Estimates for ideal, clean interfaces

Formula & Theory & Ideal work of separation [J m-2] \\
\hline
orthorhombic Zr2Se(100) deposited on cubic niobium-tin(110) & ML-predicted r2SCAN+rVV10 & 2.69 \\